Estimates, from a fitted model

Columns: ML-estimated thermal conductivity [W/mK]; ML-estimated volume per atom [Å³ per atom]; ML-estimated bulk modulus K [GPa]; ML-estimated melting point [K]
Dy₂Se₂O₇ is 2.7 14.0 92 1400
CsPb₂F₅ is 0.61 19.8 25.3 910
B8Co2Dy4K6O23 is 2.3 12.8 81 1400
K4Mo3Si4O17 is 3.1 14.1 66 1400
Ni₃Sb₂ is 24 15.4 131 1300
EuHgHBrCl is 1.0 24 29.0 750
CrHfTe3 is 1.1 27 37.7 1400
Sc₀.₀₃Al₀.₉₇N is 35 10.5 201 2600